Surrogate-model predictions

When the O_C-Te_Si associate in 4H-silicon carbide is calculated with ML-estimated DFT-HSE06 (remark: shallow levels aren't counted), the trap level E_t − E_v (+/2+) is 2.18 eV.